Provenance: each value below was estimated by a machine-learned model emulating the named method, and none was calculated or measured. Some random noise has been added.

Evaluating the energy of segregation (dopant at the optimal interface site minus dopant in the semiconductor) for the C_i defect in the interfacial region of amorphous Hf0.5Zr0.5O1.45N0.36/Si(001) (remark: an idealized interface; a learned potential made the glass) with surrogate r2SCAN gives -1.2 eV.
Applied to an extra Hf atom between lattice sites in the interfacial region of amorphous Al2Ti2O7/Si(001) (remark: an idealized interface; a learned potential made the glass), surrogate r2SCAN gives the segregation energy as -2.69 eV.
Q: What is the surrogate r2SCAN segregation energy (negative when the best interface site is more stable than a site inside the semiconductor) for an interstitial Ru atom sitting between the Yb film and the Si(001) surface (remark: an idealized interface)? A: -2.28 eV.
Here the interface segregation energy (referenced to the dopant inside the semiconductor, negative if the best interface site attracts it) for the Zr interstitial at the plane of contact between RhSi (FeSi type) and Si(110) (remark: an idealized interface) is given by surrogate r2SCAN as -2.2 eV.
In the case of interstitial Au at the interface that Si(110) forms with V (remark: an idealized interface), the solute segregation energy (energy with the dopant at its preferred interface site less that with it in the semiconductor) from surrogate r2SCAN is -2.5 eV.
Modelling N at a site normally held by Si at the buried interface of TiIr (relaxed from COD 1523519)-covered Si(001) (remark: an idealized interface) with surrogate r2SCAN, one finds that the segregation energy (dopant energy at the best interface site minus that inside the semiconductor) is -2.95 eV.
Surrogate r2SCAN | Ti at an interstitial site at the interface of Si(111) with an overlayer of ScZn12 (remark: an idealized interface) | segregation energy (dopant energy at the best interface site minus that inside the semiconductor) | about -0.88 eV
